Estimates from a network trained on simulations for real and hypothetical materials.

Hg0.4375Cd0.5625S0.375Se0.625/InxAl1−xAs (x = 0.8125) heterojunction, strained to ZnSe0.5625Te0.4375 (001) by ML-HSE06 + SOC (remark: this method failed a lab check) → electron barrier from the first layer into the second 0.57 eV
AlP0.5625Sb0.4375/In0.125Al0.875As on InP(110) by ML-HSE06 + SOC (remark: this method failed a lab check) → electron barrier from the first layer into the second 0.12 eV